Provenance: each value below was estimated by a machine-learned model emulating the named method, and none was calculated or measured. Some random noise has been added.

Note on an interstitial chlorine atom neighboring a substitutional niobium dopant (Cl_{i}–Nb_{Ge}) in α-Ge: Eb for neutral pair from neutral constituents (energy cost of separating the pair) with ML-HSE06 is 1.97 eV.
For C on Si's site next to Nb on Si's site in diamond cubic Si (Fd-3m), the ML-HSE06 complex binding energy (neutral defects, positive = bound) is 1.8 eV.
Property: pairing energy (energy released on pairing) for neutral pair from neutral constituents; system: a complex of Hf at an interstitial site and N on a lattice site in α-Ge; ML-HSE06 value: 2.61 eV.
Result for the H_Si-Cr_i complex in zinc-blende Si0.5Ge0.5 (F-43m, #216, alloy in an ordered configuration), ML-HSE06 level, binding energy (positive if they attract) (between neutral defects): 2.2 eV.
The value we adopt for the ML-HSE06 pairing energy for neutral defects (energy cost of separating the pair) of the complex formed by Fe at a substitutional site and Se at a substitutional site (FeGe–SeGe) in diamond-cubic germanium is about 2.2 eV.
